Machine-learning estimates, not calculations

formula & symmetry & case & method & result \\
\hline
monoclinic HfO2 & P21/c & Sc_Hf-Co_i complex & ML-predicted HSE06 & energy lowering upon pairing, Sc_Hf(-1) + Co_i(+2) → Sc_Hf–Co_i(+1) 0.8 eV \\
3C-SiC & F-43m & Zn atom occupying a C site next to a Si_i interstitial & estimated HSE06 & pair binding energy at total charge 0 3.16 eV \\
bixbyite Sc2O3 & - & nearest-neighbor pair of a missing oxygen atom and aluminum substituting for scandium & ML-predicted HSE06 & defect-pair binding energy for Al_Sc(0) + v_O(+1) → Al_Sc–v_O(+1) 0.27 eV \\
molybdenite (MoS2) & P63/mmc & Cu on Mo's site next to interstitial Ni & ML-estimated HSE06 & binding energy (positive if they attract) (Cu_Mo(-1) + Ni_i(+1) → Cu_Mo–Ni_i(0)) 1.12 eV \\